Rough figures, taken from calculations and perturbed at random.

For the work of separation of a hexagonal MoS2(0001)/SiO2(101) [P4_12_12] stack, approximate r²SCAN+rVV10 yields 0.40 J/m².
Next is a cubic BaNbO3(111)/hexagonal GaN(11-20) stack (remark: this method failed a lab check: work of separation), where approximate r²SCAN+rVV10 puts the work of separation at about 2.16 J/m².
The approximate r²SCAN+rVV10 functional places the work of separation for Cu(111) on Mo2B(101) (CuAl2 structure) at 3.73 J/m².
The table lists the approximate r²SCAN+rVV10 work of separation for a body-centered tetragonal Pa(110)/hexagonal CdS(0001)A stack (remark: this method failed a lab check: work of separation) as about 1.41 J/m².
Here the work of separation for a half-Heusler YNiSb(100)/hexagonal BeO(11-20) stack is given by approximate r²SCAN+rVV10 as about 0.5 J/m².
For a hexagonal BN(0001)/α-CaF2(111) stack, we find the approximate r²SCAN+rVV10 work of separation to be 0.62 J/m².
For the work of separation for Pt3Sn(111) on a HfO2(110) (polar orthorhombic hafnia structure) substrate (remark: this method failed a lab check: a work of adhesion's change between two substrates), the approximate r²SCAN+rVV10 value is about 1.6 J/m².
Method: approximate r²SCAN+rVV10; property: work of separation; structure: a hexagonal BaNiO3(10-10)/palmierite-type Sr3V2O8(0001) stack; value: 1.00 J/m².
With exchange and correlation described by approximate r²SCAN+rVV10, the work of separation for a hexagonal Pt2Si3(0001)/anti-K2NiF4-type Ca4Bi2O(001) stack (remark: this method failed a lab check: work of separation) is 1.33 J/m².
The approximate r²SCAN+rVV10 prediction for the work of separation of a TaN(10-10) [P-6m2]/rhombohedral LiNbO3(11-20) stack (remark: this method failed a lab check: work of separation) is 1.16 J/m².
For a body-centered cubic K(100)/monoclinic YTaO4(001) stack (remark: this method failed a lab check: work of separation), the work of separation expected from approximate r²SCAN+rVV10 is 0.63 J/m².
Entry for a hexagonal Ta3AlC2(0001)/cubic ZnSe(111)A stack (remark: this method failed a lab check: work of separation): approximate r²SCAN+rVV10 work of separation = about 3.11 J/m².
